According to ML-r2SCAN+U, V7NbO8 in Pbam, orthorhombic (remark: without LO-TO splitting) has a highest zone-center phonon frequency of 593 cm-1. According to ML-r2SCAN+U, rubidium copper trifluoride (RbCuF3) in C2/m, monoclinic (remark: without LO-TO splitting) has a highest zone-center phonon frequency of 503 cm-1. According to ML-DFT-r2SCAN, H21C18N5O7 in Aem2, orthorhombic (remark: without LO-TO splitting) has a highest zone-center phonon frequency of 3489 cm-1. At the ML-r2SCAN+rVV10 level, Ag2Ca2SbP in P-6m2, hexagonal (remark: without LO-TO splitting) shows a highest zone-center phonon frequency of 243 cm-1.